Provenance: each value below was estimated by a machine-learned model emulating the named method, and none was calculated or measured. Some random noise has been added.

The surrogate hybrid DFT (HSE06) functional places the interstitial-to-cluster binding energy for Na at an interstitial site attached to a dopant-vacancy complex of composition MgV in diamond cubic Si (Fd-3m) (remark: all defects neutral) at 1.43 eV.
Evaluating the binding energy (positive if they attract) (between neutral defects) for a pair made of substitutional oxygen and manganese at an interstitial site in germanium with surrogate hybrid DFT (HSE06) gives 3.0 eV.
Q: What is the surrogate hybrid DFT (HSE06) binding energy Eb for neutral defects (isolated defects minus complex) for Co on Si's site next to Ga on Si's site in zinc-blende SiGe (F-43m, an ordered alloy)? A: -0.02 eV.
The association energy for neutral defects (energy cost of separating the pair) that surrogate hybrid DFT (HSE06) assigns to the tungsten-gold pair (W_i–Au_Si) in zinc-blende SiGe (compositionally ordered alloy) is about 1.1 eV.
We consider a vacancy decorated with one Al and three Sn on adjacent substitutional sites in diamond cubic Si, for which the surrogate hybrid DFT (HSE06) cluster binding energy (isolated neutral vacancy and dopants minus the neutral cluster) is 3.6 eV.
For the Mg_Ge–C_Si complex in zincblende Si0.5Ge0.5 (ordered alloy structure), we find the surrogate hybrid DFT (HSE06) E_b (positive = bound) for neutral pair from neutral constituents to be 1.4 eV.
Estimated E_bind (neutral defects, energy released on pairing) for Au_i–Ag_Ge in diamond-cubic Ge (surrogate hybrid DFT (HSE06)): 1.2 eV.
According to surrogate hybrid DFT (HSE06), the pair binding energy (> 0 is attractive) for neutral defects for a pair made of a Zr substitutional on Si and an Au substitutional on Si in zinc-blende Si0.5Ge0.5 (ordered mixed crystal) equals about 0.89 eV.
In surrogate hybrid DFT (HSE06), the pair binding energy for neutral pair from neutral constituents (isolated defects minus complex) associated with the lanthanum–vacancy complex (La_Si–v_Ge) in zinc-blende Si0.5Ge0.5 (F-43m, No. 216, chemically ordered alloy) is about 2.8 eV.
Going by surrogate hybrid DFT (HSE06), the association energy (energy released on pairing) for neutral pair from neutral constituents for Li on Ge's site next to interstitial Hf in diamond-cubic Ge (Fd-3m) should be about 2.7 eV.
Surrogate hybrid DFT (HSE06) predicts the association energy for neutral defects (positive = bound) for the W interstitial adjacent to a Pt dopant on a Si site in zincblende Si0.5Ge0.5 (ordered alloy) to be 1.66 eV.
The binding energy (neutral defects, positive if bound) that surrogate hybrid DFT (HSE06) assigns to a Hf–Al defect pair (Hf(Ge)–Al(Ge)) in α-germanium is -0.18 eV.
With exchange and correlation described by surrogate hybrid DFT (HSE06), the binding energy of the complex (neutral defects, positive = bound) for the Na-Ga pair (Naᵢ–Ga_Ge) in zinc-blende Si₀.₅Ge₀.₅ (an ordered alloy) is about 1.6 eV.
For the incremental binding energy (separate cluster and interstitial minus the combined complex, all neutral) for the vacancy-centred C2V cluster in Si with a single Hf interstitial attached, the surrogate hybrid DFT (HSE06) value is about 5.88 eV.
The surrogate hybrid DFT (HSE06) data give the attachment energy (one extra neutral interstitial joining a neutral cluster, positive if bound) for the complex formed when the S_i defect joins a vacancy decorated with two Se on adjacent substitutional sites in diamond-cubic germanium (No. 227) as 2.7 eV.
Next is a defect pair of N replacing Si and an interstitial vanadium atom in zinc-blende SiGe (ordered mixed crystal), where surrogate hybrid DFT (HSE06) puts the association energy (neutral defects, positive means attraction) at 3.4 eV.
Based on surrogate hybrid DFT (HSE06), the sequential binding energy (energy with which the preformed neutral cluster holds one further neutral interstitial) for the defect in diamond cubic Si (Fd-3m) made by adding W at an interstitial site to a complex of one vacancy and four Be on adjoining lattice sites is estimated at 3.0 eV.
With exchange and correlation described by surrogate hybrid DFT (HSE06), the binding energy (positive if they attract) (between neutral defects) for a zinc dopant on a germanium site paired with cobalt at an interstitial site in zinc-blende Si$_{0.5}$Ge$_{0.5}$ (ordered alloy) is about 1.68 eV.
